{"formula": "cobalt(0001) on tantalum hemicarbide (0001) (anti-CdI2 type)", "xc": "ML-r2SCAN+rVV10", "remark": "this method failed a lab check", "work of separation [J/m²]": 5.37}
{"formula": "strontium(001) on Sr-terminated strontium hafnate (010) (orthorhombic perovskite type)", "xc": "ML-r2SCAN+rVV10", "remark": "this method failed a lab check", "work of separation [J/m²]": 0.88}
{"formula": "platinum(111) on dimolybdenum carbide (111) (ζ-Fe2N type)", "xc": "ML-r2SCAN+rVV10", "remark": "this method failed a lab check", "work of separation [J/m²]": 4.08}
{"formula": "CuAu(101) on aluminum fluoride (10−10) (rhombohedral trifluoride type)", "xc": "ML-r2SCAN+rVV10", "remark": "this method failed a lab check", "work of separation [J/m²]": 0.24}
{"formula": "lead(001) on La-terminated lanthanum oxyorthosilicate (010) (X1 oxyorthosilicate type)", "xc": "ML-r2SCAN+rVV10", "remark": "this method failed a lab check", "work of separation [J/m²]": 0.45}
{"formula": "Sb(0001) on MoB(110) (α-MoB structure)", "xc": "ML-r2SCAN+rVV10", "remark": "this method failed a lab check", "work of separation [J/m²]": 1.25}
{"formula": "Al3Sc(111) on CaMoO4(001) (scheelite structure)", "xc": "ML-r2SCAN+rVV10", "remark": "this method failed a lab check", "work of separation [J/m²]": 1.03}
{"formula": "platinum(001) on Sc-terminated scandium diboride (11−21) (aluminium diboride type)", "xc": "ML-r2SCAN+rVV10", "remark": "this method failed a lab check", "work of separation [J/m²]": 4.29}